Calculated results with some random noise added

* HfO2 (Pca21), La on Hf's site next to Zr on Hf's site: approximate DFT-HSE06 association energy for La(Hf)⁰ + Zr(Hf)⁰ ⇌ (La(Hf)-Zr(Hf))⁰ (positive means attraction) -0.46 eV